Estimated by a model fitted to DFT

ML-estimated r2SCAN+rVV10 predicts that Pm-3m LaSn3(100) on I41/a CaWO4(001) (remark: this method failed a lab check: work of separation) has a work of separation of 0.8 J/m².
ML-estimated r2SCAN+rVV10 gives lanthanum(001)/orthorhombic perovskite-type lanthanum scandate (100) (remark: this method failed a lab check: a work of adhesion's change between two substrates) a work of separation of 1.4 J/m².
ML-estimated r2SCAN+rVV10 predicts that a hexagonal titanium monoselenide (10-10)/rhombohedral Y6WO12(01-12) junction (remark: this method failed a lab check: work of separation) has a work of separation of 1.3 J/m².
ML-estimated r2SCAN+rVV10 gives Pm-3m HfRu(100) on P63/mmc Be(10-10) a work of separation of 4.7 J/m².
ML-estimated r2SCAN+rVV10 gives a rhombohedral magnesium cyanamide (01-12)/PbFCl-type barium hydride chloride (001) junction a work of separation of 0.3 J/m².
ML-estimated r2SCAN+rVV10 predicts that a zinc-blende zinc telluride (110)/cubic manganese(II) oxide (100) junction has a work of separation of 0.4 J/m².
ML-estimated r2SCAN+rVV10 predicts that an ilmenite-type calcium stannate (10-14)/cubic thallium bromide (110) junction has a work of separation of 0.8 J/m².
ML-estimated r2SCAN+rVV10 gives a cubic Laves phase ZrW2(110)/orthorhombic Pt3Ge2(100) junction a work of separation of 5.1 J/m².
ML-estimated r2SCAN+rVV10 gives a cubic iridium(100)/bcc cesium(100) junction a work of separation of 1.7 J/m².
ML-estimated r2SCAN+rVV10 predicts that a tetragonal titanium diantimonide (101)/γ′-Cu3Al(100) junction has a work of separation of 2 J/m².
ML-estimated r2SCAN+rVV10 gives a hexagonal Hf5Si3(0001)/hexagonal Sc5Ge3(0001) junction a work of separation of 3.8 J/m².
ML-estimated r2SCAN+rVV10 gives Fm-3m Co2MnGa(100) on P4/mmm BaNb4O6(001) a work of separation of 2.7 J/m².
ML-estimated r2SCAN+rVV10 predicts that a fcc platinum(100)/tetragonal XeIF7(001) junction (remark: this method failed a lab check: work of separation) has a work of separation of 0.3 J/m².
ML-estimated r2SCAN+rVV10 predicts that an A15 trichromium silicide (111)/cubic lead telluride (100) junction (remark: this method failed a lab check: work of separation) has a work of separation of 2.3 J/m².
ML-estimated r2SCAN+rVV10 gives I4/mmm Ba2SnO4(001) on I4/mmm Ca4As2O(001) a work of separation of 0.7 J/m².
ML-estimated r2SCAN+rVV10 predicts that a tetragonal pentatungsten trisilicide (110)/hexagonal beryllium(0001) junction has a work of separation of 4 J/m².
ML-estimated r2SCAN+rVV10 gives a B2 VTc(110)/pyrochlore bismuth ruthenate (110) junction a work of separation of 3.8 J/m².
ML-estimated r2SCAN+rVV10 predicts that a L12 VIr3(100)/hexagonal niobium nitride (10-11) junction has a work of separation of 5.1 J/m².
ML-estimated r2SCAN+rVV10 predicts that C2/c LiTa3O8(110) on Fm-3m SrF2(111) has a work of separation of 0.3 J/m².
ML-estimated r2SCAN+rVV10 predicts that nickel(001)/tantalum nitride (10−10) (tungsten carbide type) (remark: this method has passed no lab check, and failed one on pairs that react) has a work of separation of 3.1 J/m².
ML-estimated r2SCAN+rVV10 predicts that P63/mmc NiSb(10-11) on R-3m PdCoO2(01-12) has a work of separation of 1.9 J/m².
ML-estimated r2SCAN+rVV10 predicts that C2/m CuAl(001) on Fd-3m ZnGa2O4(100) (remark: this method failed a lab check: work of separation) has a work of separation of 2.3 J/m².
ML-estimated r2SCAN+rVV10 gives I-42d ZnSnP2(110) on P63/mmc InSe(0001) a work of separation of 0.2 J/m².
ML-estimated r2SCAN+rVV10 gives CuPd(110)/Ca-ended orthorhombic perovskite-type calcium zirconate (010) (remark: this method failed a lab check: a work of adhesion's change between two substrates) a work of separation of 1.2 J/m².